# Approximate values from a learned model for real and hypothetical materials (not first-principles results)

Crystal; Symmetry; System; Theory; Remark; Result
Mg(OH)Cl; P63mc, #186; neutral chlorine vacancy, Cl-rich; ML-DFT-r2SCAN; -; formation enthalpy 4.6 eV
Ba2OTe(001) (P4/nmm)/Ru(10-10) (P63/mmc); -; -; ML-r²SCAN+rVV10; this method failed a lab check; separation work 1.5 J m-2
amorphous Sn46Te35Se19; -; -; ML-r²SCAN+rVV10; a learned potential made the glass; formation energy E_f -0.1 eV/atom
KAsF6; R-3m, #166; oxygen substituting for fluorine; ML-r²SCAN with HSE06 band edges; further charges may be stable; (1+/0) donor level above the valence band 1.4 eV
Zn2Fe28CoNi; Cmmm, #65; -; ML-DFT-r2SCAN; -; bulk modulus K 170 GPa
AlTaO4; C2/m; N on O's site, in the growth that favours it most; ML-r²SCAN with HSE06 band edges; further charges may be stable; midgap formation energy 2.0 eV
NaDyNiMoO6; P21; (100) surface, from the bulk band edges; ML-r²SCAN+U; 4f levels left out; ionization potential (IP) 6.6 eV
Ba2V4Bi6PbO22; P21/c, #14; -; ML-DFT-r2SCAN; without LO-TO splitting; maximum zone-center phonon frequency (no LO-TO splitting) 891 1/cm
Cs2AsBr2Cl3; Cm; -; ML-r²SCAN+rVV10; -; electron band mass 0.8 m_e
La0.6Sc0.4O1.5/GaN; -; -; ML-r²SCAN with hybrid band edges; "a learned potential made the glass; this method failed a lab check"; ΔEc (La0.6Sc0.4O1.5 minus GaN) 1.7 eV
Ni2Fe3V(PO4)6(11-20) surface; R3, #146; from the bulk band edges; ML-DFT-HSE06; -; ionization potential (IP) 9.6 eV
amorphous Si13Te74Se13 (at.%); -; -; ML-r²SCAN with HSE06's shift; "a learned potential made the glass; this method failed a lab check"; estimated Tauc gap 0.7 eV
CsRbPdF4; P4/mbm, #127; -; ML-DFT-r2SCAN; -; isotopically pure average lattice thermal conductivity at room temperature (r2SCAN, BTE) 0.8 W m-1 K-1
Sc3AlB4; Pmmm, #47; -; ML-DFT-r2SCAN; -; bulk modulus K 143 GPa
amorphous Si0.84P0.16O1.06N0.68; -; -; ML-r²SCAN with HSE06's shift; "a learned potential made the glass; this method failed a lab check"; estimated Tauc gap 5.4 eV
β-W; -; dilute Pt solute; ML-DFT-r2SCAN; -; heat of solution ΔH_sol from the pure element -0.1 eV
ZrRh3(100) (Pm-3m)/BaZnF4(010) (Cmc21); -; -; ML-r²SCAN+rVV10; this method failed a lab check; separation work 0.9 J m-2
Na2CrTc3O8; R3m, #160; -; ML-r²SCAN+U; -; hole mass 2.5 m_e
Sb(0001)/YSi(111); -; -; ML-r²SCAN+rVV10; this method failed a lab check; ideal work of separation (W_sep) 0.9 J m-2
ordered GeSe0.5S0.5; P3m1, #156; -; ML-DFT-r2SCAN; -; estimated band gap 0.6 eV
Mg7Pt3; P63mc, #186; -; ML-DFT-r2SCAN; -; ωp 4.3 eV
AcTaO4; P21/c, #14; -; ML-DFT-HSE06; -; estimated band gap 5.2 eV
Ti5N6; P63/mcm; N migration by the vacancy mechanism, path: the easiest; ML-r²SCAN on a learned potential's paths; -; E_mig 2.7 eV
Al(001)/NaF(001); -; -; ML-r²SCAN+rVV10 with HSE06 band edges; -; Schottky barrier height for electrons 3.0 eV